{"formula": "C6O3N6", "sg": "P63/m", "case": "(11-22) surface", "xc": "ML-r²SCAN+rVV10", "surface energy [J/m²]": 0.12}
{"formula": "tetragonal La₂Pt₆Al₃", "sg": "I4₁/amd", "xc": "ML-DFT-r2SCAN", "plasma frequency [eV]": 2.84}
{"formula": "amorphous SiO2/HfO2 with an oxide layer of 75% Po and 25% Ac", "xc": "ML-DFT-r2SCAN", "remark": "a learned potential made the glass; this method failed a lab check; the HfO2 is largely crystalline", "threshold shift [V]": -0.852}
{"formula": "hexagonal AuSn(101̄1) on rhombohedral KErS₂(0001), coincidence cell 2", "xc": "ML-r²SCAN+rVV10", "remark": "this method failed a lab check", "work of separation [J/m²]": 0.50}
{"formula": "Li5ZnSbTe2", "sg": "P-3m1", "case": "(01-12) surface", "xc": "ML-r²SCAN+rVV10", "ionization energy [eV]": 3.92}
{"formula": "orthorhombic SrLaMg₁₀ (130) surface", "sg": "Pmmm", "xc": "ML-DFT-r2SCAN", "work function [eV]": 3.38}
{"formula": "tetragonal FeGa(AsO₄)₂", "sg": "I4̄", "xc": "ML-r²SCAN+U", "remark": "without LO-TO splitting", "highest zone-center phonon [cm⁻¹]": 948}
{"formula": "glassy Si₀.₈₆Y₀.₀₈Ta₀.₀₆O₁.₁₂₃N₀.₅₇₈", "xc": "an ML model of a learned potential", "density [g/cm³]": 3.18}